Rough figures, taken from calculations and perturbed at random

Within approximate HSE06, the N(O)-Sn(Hf) complex in monoclinic HfO2 [P21/c, monoclinic] is found to have a trap level Et − Ev (4+/2+) of 1.46 eV.
As on Si's site next to N on C's site in 4H-SiC [P63mc] was studied in approximate HSE06, where its trap level Et − Ev (+/0) equals 1.6 eV.
Al on C's site next to Al on C's site in C [Fd-3m] was studied in approximate HSE06, where its trap level Et − Ev (+/0) equals 0.24 eV.
The Mg(Al)-Zn(Al) complex in wurtzite AlN was studied in approximate HSE06, where its trap level Et − Ev (0/-) equals 0.55 eV.
The N(O)-Y(Hf) complex in hafnon (HfSiO4) was studied in approximate HSE06, where its trap level Et − Ev (0/-) equals 1.8 eV.
Within approximate HSE06, the F(O)-v(O) complex in bixbyite Sc2O3 is found to have a trap level Et − Ev (-/3-) of 5.49 eV.
The S(O)-v(O) complex in alpha-quartz SiO2 [P3221, trigonal] was studied in approximate HSE06 (remark: S_O–v_O(-2) has rearranged away from the named sites; the host may rearrange around S_O–v_O(-2)), where its trap level Et − Ev (-/2-) equals 7.78 eV.
Within approximate HSE06, the Ta(Zr)-v(O) complex in monoclinic ZrO2 [P21/c, monoclinic] is found to have a trap level Et − Ev (2+/+) of 3.4 eV.
Within approximate HSE06, the B(Si)-v(Si) complex in zinc blende SiGe (ordered alloy) (remark: B_Si–v_Si(+1) can rearrange into a lower defect; B_Si–v_Si can rearrange into a lower defect) is found to have a trap level Et − Ev (+/0) of 0.51 eV.
The Ga(Si)-Sn(Si) complex in c-Si was studied in approximate HSE06 (remark: Ga_Si–Sn_Si(+1) may not be converged), where its trap level Et − Ev (+/0) equals 0.13 eV.
The C(N)-Zn(Ga) complex in wurtzite GaN [P63mc, hexagonal] was studied in approximate HSE06, where its trap level Et − Ev (4+/-) equals 0.56 eV.
Within approximate HSE06, interstitial H next to interstitial O in beta-Ga2O3 [C2/m] is found to have a trap level Et − Ev (2+/+) of 0.03 eV.
Within approximate HSE06, the Na(Ca)-Na(Ca) complex in cubic CaF2 [Fm-3m, cubic] is found to have a trap level Et − Ev (+/0) of 0.6 eV.
Al on Si's site next to N on O's site in ZrSiO4 [I41/amd] was studied in approximate HSE06 (remark: the host may rearrange around Al_Si–N_O(+2)), where its trap level Et − Ev (3+/2+) equals 1.7 eV.
A vacancy of O next to interstitial H in theta-Al2O3 [C2/m] was studied in approximate HSE06 (remark: the atom fills the vacancy), where its trap level Et − Ev (3+/+) equals 1.74 eV.
Within approximate HSE06, the N(O)-Si(Hf) complex in monoclinic HfZrO4 [Pc, monoclinic] (ordered alloy) (remark: N_O–Si_Hf(+4) has rearranged away from the named sites) is found to have a trap level Et − Ev (4+/3+) of 1.84 eV.